Estimated by a model fitted to DFT

monoclinic ZrO2, tungsten incorporated on the zirconium sublattice complexed with hafnium incorporated on the zirconium sublattice | surrogate HSE06 hybrid DFT | complex binding energy (Hf_Zr^× + W_Zr^× ⇌ (Hf_Zr–W_Zr)^×, > 0 is attractive) 0.02 eV